# Machine-learning estimates for real and hypothetical materials (not first-principles results)

When Sn substituting for Gd (Sn$_{\mathrm{Gd}}$) in Na$_{2}$TlGdO$_{4}$ in I$\bar{4}$m2, #119 (Δμ at the growth limit of lowest defect ΔH$_{f}$) is calculated with ML-r2SCAN with HSE06 band edges (remark: further charges may be stable), the defect formation energy with E$_{F}$ halfway between the VBM and CBM is 0.10 eV.
When Co substituting for Hf (Co$_{\mathrm{Hf}}$) in HfO$_{2}$ in Pnma, #62 is calculated with an ML model of the study of a defect (r2SCAN, against HSE06's band edges) (remark: further charges may be stable), the defect formation energy for a midgap Fermi level, minimized over the allowed atomic chemical potentials is 1.55 eV.
When interstitial Co in S in P3121 is calculated with an ML model of the study of a defect (r2SCAN+rVV10, against HSE06's band edges) (remark: further charges may be stable), the defect formation energy for a midgap Fermi level, minimized over the allowed atomic chemical potentials is 2.19 eV.
We ran ML-r2SCAN+rVV10 with HSE06 band edges on a La-on-Sb antisite defect (La$_{\mathrm{Sb}}$) in LaTiSbS$_{6}$ in P2$_{1}$/m, #11 (Δμ at the growth limit of lowest defect ΔH$_{f}$) (remark: further charges may be stable) and found that its defect formation energy with E$_{F}$ halfway between the VBM and CBM is 0.76 eV.